ML-hybrid DFT (HSE06) predicts that CaLuO2(O2) (Cm) has a predicted band gap E_g of 2.1 eV.
ML-hybrid DFT (HSE06) predicts that C8H8Cl2N4 (P-1, no. 2) has a predicted band gap E_g of 4.2 eV.
ML-GW (G0W0@r2SCAN) gives Fr3LaAl2Zn3Te9 (Cmcm) a predicted band gap E_g of 2.8 eV.
ML-HSEsol gives AlPO3 (I4/mcm) a predicted band gap E_g of 3.7 eV.
ML-hybrid DFT (HSE06) gives Rb2Cu3CoF12 (C2/m, no. 12) a predicted band gap E_g of 0.0 eV.
ML-hybrid DFT (HSE06) gives Ta2WO8 (Pma2, no. 28) a predicted band gap E_g of 3.3 eV.
ML-hybrid DFT (HSE06) gives Mg3Cr2Mo3N10 (Cmcm, no. 63) a predicted band gap E_g of 1.0 eV.
ML-hybrid DFT (HSE06) gives C7H12Cl3NO4 (P-1) a predicted band gap E_g of 5.2 eV.